Machine-learning estimates, not calculations

compound, functional, interfacial work of separation [J/m²]
La2GeI2(0001)/GaAs(111)B, surrogate r2SCAN+rVV10, 0.2